Machine-learning estimates, not calculations

ML-HSE06 gives interstitial chromium beside substitutional aluminum on the cerium sublattice in ceria (CeO2) a complex binding energy, Al_Ce(0) + Cr_i(+4) → Al_Ce–Cr_i(+4) of 1.48 eV.
ML-estimated HSE06 predicts that interstitial Cl in the first coordination shell of interstitial Li in diamond cubic Si (remark: shallow levels aren't counted) has a +2/+1 ionization level above the VBM of 0.67 eV.
ML-HSE06 gives the Cl_O-Si_La complex in hexagonal La2O3 a binding energy for Cl_O(+3) + Si_La(+1) → Cl_O–Si_La(+4) of 0.72 eV.
ML-estimated HSE06 predicts that W on the Al sublattice as a nearest neighbour of the O interstitial in α-Al2O3 has a binding energy evaluated at mid-gap of 2.1 eV.
ML-predicted HSE06 gives the first-neighbour pair formed by one Al atom in place of a host Si atom and Al substituting for Si in β-Si3N4 a binding energy (positive if they attract) (Al_Si(-1) + Al_Si(-1) → Al_Si–Al_Si(-2)) of -0.75 eV.
estimated HSE06 predicts that N substituting for O next to Y replacing a Hf atom in Hf0.5Zr0.5O2 in hafnia's polar orthorhombic form, with Hf and Zr in alternate (001) planes (remark: shallow levels aren't counted) has an energy of the +3/+2 transition above the valence band top of 1.31 eV.
ML-predicted HSE06 gives Ca substituting for Y immediately neighbouring B on the Y sublattice in cubic Y2O3 a pair binding energy (B_Y(-2) + Ca_Y(-1) → B_Y–Ca_Y(-3)) of -0.28 eV.
ML-estimated HSE06 gives the H_i defect adjacent to one Cr atom in an interstitial position in α-quartz SiO2 (remark: shallow levels aren't counted) a ε(+2/+1) − E_V of 2.13 eV.